Surrogate-model predictions

ML-r²SCAN+rVV10 run on film of CaCu5-type ThIr5(0001) on cubic HfO2(111) (remark: this method failed a lab check: work of separation) finished: work of separation = 1.7 J/m²